Machine-learning estimates for real and hypothetical materials

ML-r2SCAN+rVV10 run on P4/mmm TaRu(101) on P43212 ZnP2(001), fit 2 (remark: this method failed a lab check) finished: ideal work of separation = 2.32 J m⁻²
ML-r2SCAN meta-GGA run on InGaP₂(001)–Hf₅Si₃ interface finished: specific interface energy γi = -0.05 J m⁻²
ML-r2SCAN+rVV10 run on triclinic C₁₄H₃₂B₂MnO₁₈ (space group P1̄, No. 2) finished: me* = 6.7 m0
ML-r2SCAN meta-GGA run on monoclinic Zr₃ZnTeO₉ (space group Pc, No. 7) finished: hole mass = 4.2 m0